Surrogate-model predictions

[ML-HSE06] argutite (GeO2), fluorine at an oxygen site paired with a nitrogen atom at an interstitial site (remark: shallow levels aren't counted): +3/+2 ionization level above the VBM = 0.64 eV
[ML-predicted HSE06] low quartz (SiO2), nearest-neighbour pair of the Y_Si substitutional defect and a single F interstitial (remark: shallow levels aren't counted): transition level above valence band (+2/+1) = 0.07 eV
[ML-HSE06] rutile SnO2 (P42/mnm), B on Sn's site next to In on Sn's site (remark: shallow levels aren't counted): thermodynamic -1/-2 level above the valence band = 1.49 eV
[ML-predicted HSE06] zinc-blende ZnSe, extra, interstitial Mn atom beside a Fe_i interstitial (remark: shallow levels aren't counted): position of the +1/0 level above the VBM = 1.94 eV
[estimated HSE06] rhombohedral LaAlO3, 1NN complex of Be substituting for Al with B occupying one La site (remark: shallow levels aren't counted): -1/-3 level relative to the VBM = 4.62 eV
[ML-HSE06] monoclinic ZrO2, complex of Mo at a site normally held by Zr and the O monovacancy at nearest-neighbour separation (remark: shallow levels aren't counted): thermodynamic +4/+3 level above the valence band = 2.28 eV
[ML-estimated HSE06] cubic Sc2O3 (Ia-3), complex of indium in place of one scandium atom and a magnesium atom occupying a scandium site (remark: shallow levels aren't counted): +1/0 level relative to the VBM = 0.62 eV
[ML-predicted HSE06] 4H-SiC, Ga_Si-Ru_C pair (remark: shallow levels aren't counted): E(+2/+1) − E_VBM = 1.26 eV